| Formula | Functional | Remark | Band offset VBM(first layer) − VBM(second layer) [eV] |
|---|---|---|---|
| In0.125Al0.875N/Mg0.0625Zn0.9375O on GaN(0001) | ML-HSE06+SOC | this method failed a lab check | -0.48 |
| germanium–In$_{0.125}$Al$_{0.25}$Ga$_{0.625}$As heterointerface (substrate: GaAs$_{0.6875}$Sb$_{0.3125}$(001)) | ML-HSE06+SOC | this method failed a lab check | 0.71 |
| In0.1875Al0.8125As/Si0.53125Ge0.40625Sn0.0625 on In0.25Ga0.75As(001) | ML-HSE06+SOC | this method failed a lab check | -0.74 |
| SiGe (Ge fraction 0.3125)–SiGe (Ge fraction 0.9375) heterointerface (substrate: Si$_{0.25}$Ge$_{0.75}$(110)) | ML-HSE06+SOC | this method failed a lab check | -0.47 |
| AlGaSb (Al fraction 0.75)–AlAsSb (Sb fraction 0.625) heterointerface (substrate: GaSb(110)) | ML-HSE06+SOC | this method failed a lab check | 0.27 |
| In0.875Ga0.125As/In0.0625Al0.625Ga0.3125As0.6875Sb0.3125 on InP(001) | ML-HSE06+SOC | this method failed a lab check | 0.07 |
| GaAsP (P fraction 0.125)–InAlP (In fraction 0.625) heterointerface (substrate: GaAs(110)) | ML-HSE06+SOC | this method failed a lab check | 0.53 |
| indium phosphide–Al$_{0.9375}$Ga$_{0.0625}$As$_{0.9375}$P$_{0.0625}$ heterointerface (substrate: Al$_{0.5}$Ga$_{0.5}$P(001)) | ML-HSE06+SOC | this method failed a lab check | 0.26 |